ML estimates for materials that may not exist:

We ran ML-r²SCAN+rVV10 on the (010) surface of Y9Te2SeS4 (Cmcm) and found that its work function φ is 3.4 eV.
We ran ML-r²SCAN+rVV10 with HSE06 band edges on the Ir (110)/1L-SnS junction (remark: this method failed a lab check) and found that its Schottky barrier Φn is 0.7 eV.
When Ge2 O7 Sm2 (C2/m, monoclinic) is calculated with ML-DFT (r2SCAN) (remark: without LO-TO splitting), the highest phonon wavenumber at q = 0 (without LO–TO splitting) is 918 1/cm.
When nickel aluminum oxide (NiAl2O4) (P-3m1, trigonal) is calculated with ML-DFT (r2SCAN), the bulk modulus is 138 GPa.